A fitted model's guesses for real and hypothetical materials

Task: estimate the ML-G0W0 with spin-orbit coupling result for C15H19NO4S (P21).
Answer: predicted energy gap 6.55 eV

Task: estimate the ML-HSE06 with spin-orbit coupling result for BiGe5Y8 (I-4).
Answer: predicted energy gap 0.00 eV

Task: estimate the ML-G0W0 with spin-orbit coupling result for Bi4Cs3KMg4Se12 (Fdd2).
Answer: predicted energy gap 1.99 eV

Task: estimate the ML-HSE06 result for Bi5Br4F4La3O8 (Cmm2).
Answer: predicted energy gap 3.53 eV

Q: What does ML-HSE06 give for TlMgI3 (Pnma)?
A: The predicted energy gap is 3.24 eV.

Q: What does ML-HSE06 give for BaCd2I3 (P-1)?
A: The predicted energy gap is 2.01 eV.

Q: What does ML-DD-RSH-CAM with spin-orbit coupling give for Cu7In8KS16 (I-4)?
A: The predicted energy gap is 1.83 eV.

Task: estimate the ML-HSE06 result for Cs2Ga2La2O7 (P-3m1).
Answer: predicted energy gap 5.03 eV

Q: What does ML-HSE06 give for Cs2F12ScZr3 (C2/m)?
A: The predicted energy gap is 0.25 eV.

Q: What does ML-HSE06 give for F39IrLi5Sr3Zr6 (P-1)?
A: The predicted energy gap is 2.85 eV.

Q: What does ML-HSE06 with spin-orbit coupling give for NaAsSe2 (Cc)?
A: The predicted energy gap is 1.61 eV.

Q: What does ML-HSE06 give for Cd8Mg3PdTe12 (P1)?
A: The predicted energy gap is 0.82 eV.

Q: What does ML-HSE06 give for Nb12H16F2VN2O3 (P-1)?
A: The predicted energy gap is 0.00 eV.

Q: What does ML-GW (G₀W₀@r2SCAN) give for Ba2CdPd3O6 (Fmmm)?
A: The predicted energy gap is 2.65 eV.

Q: What does ML-HSE06 give for AgNb13O33 (C2)?
A: The predicted energy gap is 2.90 eV.

Task: estimate the ML-HSE06 result for CaIn6O12Sr2 (P42/m).
Answer: predicted energy gap 3.26 eV

Q: What does ML-HSE06 give for Ti5IrZn4 (P4/mmm)?
A: The predicted energy gap is 0.00 eV.

Q: What does ML-HSE06 give for Bi9Ca3Nb3Sb2W (R-3m)?
A: The predicted energy gap is 0.00 eV.

Q: What does ML-HSE06 give for NaS6Si2Y (C2/c)?
A: The predicted energy gap is 3.56 eV.

Q: What does ML-HSE06 give for Al2Fe2HfMoNi2 (P-6)?
A: The predicted energy gap is 0.00 eV.

Task: estimate the ML-HSE06 result for C11H9N3 (P-1).
Answer: predicted energy gap 3.23 eV

Q: What does ML-HSE06 give for BBeOP (Pmn21)?
A: The predicted energy gap is 2.38 eV.

Q: What does ML-HSE06+D3 give for Ba2Se5Zn3 (P213)?
A: The predicted energy gap is 2.70 eV.

Q: What does ML-DD-r2SCANH with spin-orbit coupling give for ordered Mg0.25Zn0.75Te (I-42m)?
A: The predicted energy gap is 2.58 eV.

Task: estimate the ML-HSE06 result for Al3Ge2Hf8Pd8Sb3 (P2).
Answer: predicted energy gap 0.20 eV

Task: estimate the ML-HSE06 result for Sr4GaP4 (P42/nmc).
Answer: predicted energy gap 0.00 eV

Task: estimate the ML-HSE06 result for F8HfLi2Sr (P42/mmc).
Answer: predicted energy gap 9.38 eV

Task: estimate the ML-HSE06 result for CaN9Re3Zn2 (C2/c).
Answer: predicted energy gap 2.70 eV

Q: What does ML-HSE06 give for Ac4InSbSe5Te2 (I-4m2)?
A: The predicted energy gap is 0.34 eV.

Task: estimate the ML-HSEsol result for Hg16Cd7GeSe8S16 (Pm).
Answer: predicted energy gap 0.36 eV

Q: What does ML-HSE06 give for Cl2H14MnN2O2P10 (P-1)?
A: The predicted energy gap is 3.60 eV.

Task: estimate the ML-HSE06 result for CaMg3Si10As4N12 (P-1).
Answer: predicted energy gap 2.96 eV